About these data: all values are estimated by a machine-learned model of the named method and are neither calculated nor measured. Some random noise has been added.

ML-estimated r2SCAN meta-GGA separation energy per unit area (after relaxation, impurity kept on the side that minimizes the energy) for Co(0001) deposited over 8.7 Cl atoms per square nanometre on baddeleyite-type ZrO$_{2}$(001) (remark: not checked against measurements): 0.01 J/m^2.
Within the ML-estimated r2SCAN+rVV10 approximation, the relaxed adhesion energy (work per area to split the interface, minimized over which surface keeps the impurity) for the Al(001)/Ti-ended TiB$_{2}$(0001) boundary decorated with 9.5 H atoms per square nanometre (remark: this method has passed no lab check, and failed one on pairs that react) takes the value 2.0 J/m^2.
System: Sn occupying one Si site placed at the HfMo$_{2}$-on-Si(001) interface (remark: an idealized interface); functional: ML-estimated r2SCAN meta-GGA; bulk-to-interface transfer energy (dopant energy at the best interface site minus that in the semiconductor): -0.30 eV.
For the complex binding energy (neutral defects, energy released on pairing) for H_i-C_i in zinc-blende SiGe (alloy in an ordered configuration), the ML-estimated HSE06 hybrid DFT value is 2.1 eV.
Next is an antimony atom occupying a germanium lattice site complexed with a nickel atom occupying a germanium lattice site in zinc-blende Si₀.₅Ge₀.₅ (F4̄3m, an ordered alloy), where ML-estimated HSE06 hybrid DFT puts the complex binding energy (energy cost of separating the pair) for neutral pair from neutral constituents at 1.27 eV.
The entry for a Ru–N defect pair (Ru$_\text{Al}$–N$_\text{O}$) in alpha-Al$_2$O$_3$ (#167) records the ML-estimated HSE06 hybrid DFT E$_b$ (neutral pair from neutral constituents, positive = bound) as about 1.46 eV.
If ML-estimated r2SCAN meta-GGA is used for the AgMg(110)-on-W$_{2}$B(101) interface carrying Cl at a coverage of 0.62 ML (remark: not checked against measurements), the resulting relaxed work of separation (cost per unit area of detaching the film, with the impurity on the more favourable face) is about 0.5 J/m^2.
For reference, the ML-estimated r2SCAN meta-GGA segregation energy (best interface site versus semiconductor bulk, negative values favour pile-up) for the NiSi$_{2}$/Si(110) interface with F at an interstitial site (remark: an idealized interface) is about -0.6 eV.
Within ML-estimated HSE06 hybrid DFT, the association energy (neutral pair from neutral constituents, positive means attraction) for the $\mathrm{Pt_{i}}$-$\mathrm{H_{O}}$ associate in C-type Y$_2$O$_3$ comes to about 4.8 eV.
Modelling a film of Cr(110) on rock salt-type TaN(001) with Ti impurities at 5.2e14 cm⁻² at the interface (remark: not checked against measurements) with ML-estimated r2SCAN meta-GGA, one finds that the interfacial work of separation is 2.85 J/m^2.
The value we adopt for the ML-estimated r2SCAN meta-GGA bulk-to-interface transfer energy (dopant energy at the best interface site minus that in the semiconductor) of the Se-on-Si substitution at the interface between amorphous CaO and Si(001) (remark: an idealized interface; a learned potential made the glass) is -0.6 eV.
Going by ML-estimated HSE06 hybrid DFT, the complex binding energy for neutral pair from neutral constituents (energy cost of separating the pair) for the F-As pair (F_i–As_Si) in zinc-blende Si0.5Ge0.5 (ordered mixed crystal) should be 1.29 eV.
